1. amorphous 41.8La₂O₃-50.7SiO₂-7.5Sc₂O₃ (mol%): ML-r2SCAN with HSE06's shift (remark: a learned potential made the glass; this method failed a lab check) estimated Tauc band gap 5.84 eV